Surrogate-model predictions for materials that may not exist (not first-principles results).

an ML model of the study of adsorption in HSE06+D4 (starting from r2SCAN's structures) run on Zn2La2Rb2Te3S3 in #4, (011) slab finished: CO adsorption energy (HSE06+D4) = -0.52 eV
ML-RPBE run on GeScO2 in R-3m, (20-25) surface finished: RPBE adsorption energy of O = 0.07 eV
ML-r2SCAN meta-GGA run on Mn2Zr6N in #14, (10-4) slab finished: E_ads(H) from r2SCAN = -1.27 eV
ML-r2SCAN meta-GGA run on Ru8Pd in #139, (301) slab finished: E_ads(C) from r2SCAN = 1.21 eV